Estimates for ideal, clean interfaces

ML-r2SCAN+rVV10 gives TiAl(001) [P4/mmm] on top of SiO2(100) [P41212] (remark: this method failed a lab check: work of separation) a work of separation of 3.3 J/m².